## NaTaO3/Ca0.5Pb0.5Sn0.5Ti0.5O3 grown on Ca0.5Pb0.5Sn0.5Ti0.5O3(001)
an ML model of a dielectric-dependent hybrid+SOC results
remark: this method failed a lab check
ΔE_v (NaTaO3 relative to Ca0.5Pb0.5Sn0.5Ti0.5O3): -1.3 eV

## β-Al1.25In0.5Ga0.25O3/β-(Al0.375Ga0.625)2O3 grown on β-In0.25Ga1.75O3(010)
an ML model of a dielectric-dependent hybrid+SOC results
remark: this method failed a lab check
ΔE_v (β-Al1.25In0.5Ga0.25O3 relative to β-Al0.75Ga1.25O3): -0.2 eV

## SrZr0.25Ti0.75O3/K0.5Na0.5NbO3 grown on KTaO3(001)
an ML model of a dielectric-dependent hybrid+SOC results
remark: this method failed a lab check
ΔE_v (SrZr0.25Ti0.75O3 relative to K0.5Na0.5NbO3): -0.1 eV

## PbSnO3/Ca0.5Pb0.5SnO3 grown on PbSnO3(001)
an ML model of a dielectric-dependent hybrid+SOC results
remark: this method failed a lab check
ΔE_v (PbSnO3 relative to Ca0.5Pb0.5SnO3): 0.0 eV

## Ba0.5Sr0.5HfO3/YLuO3 grown on CaSnO3(001)
an ML model of a dielectric-dependent hybrid+SOC results
remark: this method failed a lab check
ΔE_v (Ba0.5Sr0.5HfO3 relative to YLuO3): -0.9 eV

## PbZrO3/BaZr0.75Sn0.25O3 on BaHf0.5Ti0.5O3(001)
an ML model of a dielectric-dependent hybrid+SOC results
remark: this method failed a lab check
ΔE_v (PbZrO3 relative to BaZr0.75Sn0.25O3): 1.2 eV

## β-AlGaO3/β-Ga2O3 grown on β-AlIn0.25Ga0.75O3(−201)
an ML model of a dielectric-dependent hybrid+SOC results
remark: this method failed a lab check
ΔE_v (β-AlGaO3 relative to β-Ga2O3): -0.2 eV

## PbZr0.25Ti0.75O3/PbTi0.5Ge0.5O3 grown on SrTiO3(001)
an ML model of a dielectric-dependent hybrid+SOC results
remark: this method failed a lab check
ΔE_v (PbZr0.25Ti0.75O3 relative to PbTi0.5Ge0.5O3): 0.1 eV

## β-Al1.25In0.5Ga0.25O3/β-(In0.25Ga0.75)2O3 grown on β-In0.25Ga1.75O3(010)
an ML model of a dielectric-dependent hybrid+SOC results
remark: this method failed a lab check
ΔE_v (β-Al1.25In0.5Ga0.25O3 relative to β-In0.5Ga1.5O3): -0.2 eV

## CaZrO3/PbTiO3 grown on Sr0.5Ca0.5HfO3(001)
an ML model of a dielectric-dependent hybrid+SOC results
remark: this method failed a lab check
ΔE_v (CaZrO3 relative to PbTiO3): -1.6 eV

## KTaO3/BaZrO3 grown on SrTiO3(001)
an ML model of a dielectric-dependent hybrid+SOC results
remark: this method failed a lab check
ΔE_v (KTaO3 relative to BaZrO3): 0.0 eV

## Ba0.5Sr0.5Zr0.5Hf0.5O3/Ba0.5Pb0.5ZrO3 on Ca0.5Pb0.5HfO3(001)
an ML model of a dielectric-dependent hybrid+SOC results
remark: this method failed a lab check
ΔE_v (Ba0.5Sr0.5Zr0.5Hf0.5O3 relative to Ba0.5Pb0.5ZrO3): -1.1 eV

## Ba0.5Pb0.5Hf0.75Ti0.25O3/SrZr0.75Hf0.25O3 on BaTiO3(001)
an ML model of a dielectric-dependent hybrid+SOC results
remark: this method failed a lab check
ΔE_v (Ba0.5Pb0.5Hf0.75Ti0.25O3 relative to SrZr0.75Hf0.25O3): 1.1 eV

## β-Al0.5Ga1.5O3/β-Al1.25In0.25Ga0.5O3 on β-AlGaO3(−201)
an ML model of a dielectric-dependent hybrid+SOC results
remark: this method failed a lab check
ΔE_v (β-Al0.5Ga1.5O3 relative to β-Al1.25In0.25Ga0.5O3): 0.0 eV

## β-(In0.125Ga0.875)2O3/β-AlGaO3 grown on β-Al0.25Ga1.75O3(−201)
an ML model of a dielectric-dependent hybrid+SOC results
remark: this method failed a lab check
ΔE_v (β-In0.25Ga1.75O3 relative to β-AlGaO3): 0.3 eV

## PbSn0.5Ti0.5O3/K0.5Ag0.5NbO3 grown on PrScO3(001)
an ML model of a dielectric-dependent hybrid+SOC results
remark: this method failed a lab check
ΔE_v (PbSn0.5Ti0.5O3 relative to K0.5Ag0.5NbO3): 0.4 eV

## β-Al0.5In0.5GaO3/β-(Al0.125Ga0.875)2O3 grown on β-Al0.75Ga1.25O3(−201)
an ML model of a dielectric-dependent hybrid+SOC results
remark: this method failed a lab check
ΔE_v (β-Al0.5In0.5GaO3 relative to β-Al0.25Ga1.75O3): 0.5 eV

## KNbO3/SrHfO3 grown on LaScO3(001)
an ML model of a dielectric-dependent hybrid+SOC results
remark: this method failed a lab check
ΔE_v (KNbO3 relative to SrHfO3): 0.6 eV

## SrHfO3/BiGaO3 grown on K0.5Ag0.5NbO3(001)
an ML model of a dielectric-dependent hybrid+SOC results
remark: this method failed a lab check
ΔE_v (SrHfO3 relative to BiGaO3): -1.3 eV

## β-Al1.5In0.25Ga0.25O3/β-(Al0.625Ga0.375)2O3 grown on β-Ga2O3(001)
an ML model of a dielectric-dependent hybrid+SOC results
remark: this method failed a lab check
ΔE_v (β-Al1.5In0.25Ga0.25O3 relative to β-Al1.25Ga0.75O3): -0.1 eV

## β-(In0.125Ga0.875)2O3/β-(Sc0.125In0.875)2O3 grown on β-In0.25Ga1.75O3(010)
an ML model of a dielectric-dependent hybrid+SOC results
remark: this method failed a lab check
ΔE_v (β-In0.25Ga1.75O3 relative to β-Sc0.25In1.75O3): -0.2 eV

## AgNbO3/Ba0.5Sr0.5HfO3 on GdScO3(001)
an ML model of a dielectric-dependent hybrid+SOC results
remark: this method failed a lab check
ΔE_v (AgNbO3 relative to Ba0.5Sr0.5HfO3): 1.2 eV

## KNbO3/BiGaO3 grown on LSAT(001)
an ML model of a dielectric-dependent hybrid+SOC results
remark: this method failed a lab check
ΔE_v (KNbO3 relative to BiGaO3): -0.9 eV

## β-AlIn0.25Ga0.75O3/β-Al0.75In0.5Ga0.75O3 grown on β-Ga2O3(001)
an ML model of a dielectric-dependent hybrid+SOC results
remark: this method failed a lab check
ΔE_v (β-AlIn0.25Ga0.75O3 relative to β-Al0.75In0.5Ga0.75O3): -0.3 eV

## LaScO3/LaSc0.75Lu0.25O3 grown on KTaO3(001)
an ML model of a dielectric-dependent hybrid+SOC results
remark: this method failed a lab check
ΔE_v (LaScO3 relative to LaSc0.75Lu0.25O3): -0.3 eV

## SrHf0.25Ge0.75O3/K0.5Na0.5NbO3 grown on SrHf0.25Ge0.75O3(001)
an ML model of a dielectric-dependent hybrid+SOC results
remark: this method failed a lab check
ΔE_v (SrHf0.25Ge0.75O3 relative to K0.5Na0.5NbO3): 0.0 eV

## SrSnO3/LaScO3 grown on PrScO3(001)
an ML model of a dielectric-dependent hybrid+SOC results
remark: this method failed a lab check
ΔE_v (SrSnO3 relative to LaScO3): -0.7 eV

## β-(Al0.625Ga0.375)2O3/β-Al1.25In0.25Ga0.5O3 grown on β-Ga2O3(−201)
an ML model of a dielectric-dependent hybrid+SOC results
remark: this method failed a lab check
ΔE_v (β-Al1.25Ga0.75O3 relative to β-Al1.25In0.25Ga0.5O3): -0.2 eV

## SrZrO3/AgTaO3 on SrTiO3(001)
an ML model of a dielectric-dependent hybrid+SOC results
remark: this method failed a lab check
ΔE_v (SrZrO3 relative to AgTaO3): -1.0 eV

## Sr0.5Pb0.5TiO3/KNb0.75Sb0.25O3 grown on Sr0.5Pb0.5SnO3(001)
an ML model of a dielectric-dependent hybrid+SOC results
remark: this method failed a lab check
ΔE_v (Sr0.5Pb0.5TiO3 relative to KNb0.75Sb0.25O3): 0.9 eV

## β-Al0.75In0.5Ga0.75O3/β-Al0.75In0.25GaO3 grown on β-Ga2O3(010)
an ML model of a dielectric-dependent hybrid+SOC results
remark: this method failed a lab check
ΔE_v (β-Al0.75In0.5Ga0.75O3 relative to β-Al0.75In0.25GaO3): 0.0 eV

## β-(In0.125Ga0.875)2O3/β-Al1.25In0.25Ga0.5O3 grown on β-Al0.5In0.25Ga1.25O3(−201)
an ML model of a dielectric-dependent hybrid+SOC results
remark: this method failed a lab check
ΔE_v (β-In0.25Ga1.75O3 relative to β-Al1.25In0.25Ga0.5O3): 0.3 eV